Estimated by a model fitted to DFT

Within ML-r2SCAN+rVV10, CuInO2(11-20) covered by Ir(111) (remark: this method failed a lab check: work of separation) is found to have a work of interfacial separation of 1.79 J m⁻².
Pnma TlAgTe(100) on R-3m Sr3P2O8(0001) was studied in ML-r2SCAN+rVV10, where its work of interfacial separation equals 0.41 J m⁻².